Surrogate-model predictions

surrogate r2SCAN+rVV10 gives FeNi (001) deposited on AuSn (10$\bar{1}$0) a work per unit area to separate the interface into two free surfaces of 2.59 J m-2.
surrogate r2SCAN+rVV10 predicts that Fddd TiGe2(001) on Pnma BaH2(100) (remark: this method failed a lab check: work of separation) has a work per unit area to separate the interface into two free surfaces of 1.46 J m-2.
surrogate r2SCAN+rVV10 gives Nb$_{3}$B$_{2}$ (100) deposited on zirconium disulfide (0001) (remark: this method failed a lab check: work of separation) a work per unit area to separate the interface into two free surfaces of 1.91 J m-2.
surrogate r2SCAN+rVV10 predicts that NiMnSb (110) deposited on Ba$_{2}$BiSbO$_{6}$ (01$\bar{1}$2) (remark: this method failed a lab check: work of separation) has a work per unit area to separate the interface into two free surfaces of 1.21 J m-2.
surrogate r2SCAN+rVV10 gives Mo$_{2}$GaC (10$\bar{1}$2) deposited on Nb$_{5}$B$_{6}$ (010) a work per unit area to separate the interface into two free surfaces of 4.21 J m-2.
surrogate r2SCAN+rVV10 predicts that PdCoO$_{2}$ (0001) deposited on Ti$_{3}$Ge (101) has a work per unit area to separate the interface into two free surfaces of 5.48 J m-2.
surrogate r2SCAN+rVV10 gives I4/mmm WSi2(001) on Fm-3m BaS(100) (remark: this method failed a lab check: work of separation) a work per unit area to separate the interface into two free surfaces of 0.81 J m-2.
surrogate r2SCAN+rVV10 gives Pm-3m MgAu(110) on Pm-3m Ti3AlC(110) a work per unit area to separate the interface into two free surfaces of 2.93 J m-2.
surrogate r2SCAN+rVV10 gives molybdenum (111) deposited on CuAu$_{3}$ (110) a work per unit area to separate the interface into two free surfaces of 3.86 J m-2.
surrogate r2SCAN+rVV10 gives tin (110) deposited on ruthenium diarsenide (001) (remark: this method failed a lab check: work of separation) a work per unit area to separate the interface into two free surfaces of 1.78 J m-2.
surrogate r2SCAN+rVV10 predicts that lithium (111) deposited on pentamolybdenum trisilicide (110) has a work per unit area to separate the interface into two free surfaces of 2.5 J m-2.
surrogate r2SCAN+rVV10 predicts that Pt$_{3}$Te$_{4}$ (0001) deposited on titanium digermanide (010) has a work per unit area to separate the interface into two free surfaces of 0.81 J m-2.
surrogate r2SCAN+rVV10 gives platinum silicide (100) deposited on monoclinic alumina (100) (remark: this method failed a lab check: work of separation) a work per unit area to separate the interface into two free surfaces of 0.61 J m-2.
surrogate r2SCAN+rVV10 predicts that Cu$_{3}$Al (100) deposited on neodymium aluminate (10$\bar{1}$1) (remark: this method failed a lab check: work of separation) has a work per unit area to separate the interface into two free surfaces of 1.08 J m-2.
surrogate r2SCAN+rVV10 gives sodium (100) deposited on Ni$_{2}$In$_{3}$ (10$\bar{1}$0) a work per unit area to separate the interface into two free surfaces of 1.39 J m-2.
surrogate r2SCAN+rVV10 predicts that Ti$_{2}$AlN (0001) deposited on KPrO$_{2}$ (10$\bar{1}$4) (remark: this method failed a lab check: work of separation) has a work per unit area to separate the interface into two free surfaces of 1.05 J m-2.
surrogate r2SCAN+rVV10 gives Pt$_{3}$Si (10$\bar{1}$) deposited on aluminum antimonide (110) (remark: this method failed a lab check: work of separation) a work per unit area to separate the interface into two free surfaces of 2.05 J m-2.
surrogate r2SCAN+rVV10 predicts that Sn(100) on Zr-ended ZrB2(0001) (aluminium diboride structure) (remark: this method has passed no lab check, and failed one on pairs that react) has a reversible work per unit area to separate the interface into two free surfaces of 3.28 J m-2.
surrogate r2SCAN+rVV10 predicts that Co2Si-structured dinickel silicide (101) covered by cadmium (0001) (remark: this method has passed no lab check, and failed one on pairs that react) has a reversible work per unit area to separate the interface into two free surfaces of 2 J m-2.
surrogate r2SCAN+rVV10 gives I4/mmm Y2BiO2(101) on Fm-3m Co2MnSi(111) a work per unit area to separate the interface into two free surfaces of 2.15 J m-2.
surrogate r2SCAN+rVV10 predicts that Pnma Ru2Si(100) on P6/mmm YSi2(11-20) has a work per unit area to separate the interface into two free surfaces of 4.78 J m-2.
surrogate r2SCAN+rVV10 gives sodium (110) deposited on chromium germanium telluride (0001) (remark: this method failed a lab check: work of separation) a work per unit area to separate the interface into two free surfaces of 0.69 J m-2.
surrogate r2SCAN+rVV10 gives anti-CdI2-structured tantalum hemicarbide (01$\bar{1}$2) covered by CuZn (110) (remark: this method has passed no lab check, and failed one on pairs that react) a reversible work per unit area to separate the interface into two free surfaces of 3.43 J m-2.
surrogate r2SCAN+rVV10 gives V$_{3}$Ge (100) deposited on Cu$_{15}$Si$_{4}$ (100) a work per unit area to separate the interface into two free surfaces of 3.72 J m-2.
surrogate r2SCAN+rVV10 gives Nb$_{3}$Te$_{4}$ (10$\bar{1}$0) deposited on LuRh$_{2}$ (100) a work per unit area to separate the interface into two free surfaces of 2.35 J m-2.
surrogate r2SCAN+rVV10 gives lithium niobate-structured lithium niobate (11$\bar{2}$0) covered by cobalt aluminide (110) (remark: this method failed a lab check: a work of adhesion's change between two substrates) a reversible work per unit area to separate the interface into two free surfaces of 1.38 J m-2.
surrogate r2SCAN+rVV10 gives tantalum (110) deposited on ferroelectric orthorhombic hafnium oxide (110) (remark: this method failed a lab check: work of separation) a work per unit area to separate the interface into two free surfaces of 2.4 J m-2.
surrogate r2SCAN+rVV10 gives Zr$_{3}$Te (100) deposited on lead zirconate (001) (remark: this method failed a lab check: work of separation) a work per unit area to separate the interface into two free surfaces of 2.19 J m-2.
surrogate r2SCAN+rVV10 gives diyttrium carbide (10$\bar{1}$4) deposited on iron rhodium (111) a work per unit area to separate the interface into two free surfaces of 3.14 J m-2.
surrogate r2SCAN+rVV10 predicts that ζ-Fe2N-structured ditungsten carbide (101) covered by lead (001) (remark: this method has passed no lab check, and failed one on pairs that react) has a reversible work per unit area to separate the interface into two free surfaces of 1.96 J m-2.
surrogate r2SCAN+rVV10 gives wurtzite-structured gallium nitride (10$\bar{1}$0) covered by sodium (110) (remark: this method failed its lab check) a reversible work per unit area to separate the interface into two free surfaces of 1.07 J m-2.
surrogate r2SCAN+rVV10 gives anti-CdI2-structured tantalum hemicarbide (01$\bar{1}$2) covered by calcium (111) (remark: this method has passed no lab check, and failed one on pairs that react) a reversible work per unit area to separate the interface into two free surfaces of 2.23 J m-2.